The numbers that follow are not calculations or measurements: all are machine-learned estimates of what the specified method would give. Some random noise has been added.

In ML-estimated hybrid DFT (HSE06), the binding energy (positive if they attract) (between neutral defects) associated with an interstitial S atom neighboring a substitutional C impurity at the Ge site in zinc-blende Si0.5Ge0.5 (ordered mixed crystal) is 0.8 eV.
Here the interstitial-to-cluster binding energy for an interstitial carbon atom added to a monovacancy with one Al substituted in its first shell in diamond-cubic Ge (remark: all defects neutral) is given by ML-estimated hybrid DFT (HSE06) as about 4.34 eV.
The ML-estimated hybrid DFT (HSE06) functional places the E_bind (neutral defects, isolated defects minus complex) for Co_i-Zr_Si in zinc-blende SiGe (F-43m, no. 216, compositionally ordered alloy) at 1.45 eV.
Density functional theory with ML-estimated hybrid DFT (HSE06) puts the binding energy (positive if they attract) (between neutral defects) for a bismuth–lithium defect pair (Bi_Ge–Li_Ge) in diamond-cubic Ge (Fd-3m) at 1.86 eV.
ML-estimated hybrid DFT (HSE06) overall cluster binding energy (all species neutral, positive when more stable than the fully separated parts) for a vacancy decorated with one P and one Al on adjacent substitutional sites in Si-I: 3.3 eV.
Here the association energy (> 0 is attractive) for neutral defects for Mn on Ge's site next to Se on Ge's site in diamond-cubic Ge (Fd-3m) is given by ML-estimated hybrid DFT (HSE06) as 2.40 eV.
The ML-estimated hybrid DFT (HSE06) data give the total complex binding energy (summed formation energies of the neutral constituents minus that of the neutral cluster) for a vacancy whose nearest neighbours include three Sb and one P in germanium as 5.9 eV.
For the Hf–Mn complex (Hf_i–Mn_i) in zinc-blende SiGe (alloy in an ordered configuration), the binding energy (positive if they attract) (between neutral defects) at the ML-estimated hybrid DFT (HSE06) level of theory is 1.0 eV.
With the ML-estimated hybrid DFT (HSE06) functional, the binding energy (positive if they attract) (between neutral defects) for a defect pair of a selenium-for-germanium substitution and a chromium interstitial defect in zinc-blende Si0.5Ge0.5 (F-43m, ordered arrangement of the alloy atoms) works out to 0.74 eV.
Note on the $\mathrm{Co_{Si}}$-$\mathrm{Cd_{Si}}$ complex in elemental silicon-I: binding energy (neutral defects, > 0 is attractive) with ML-estimated hybrid DFT (HSE06) is 0.4 eV.
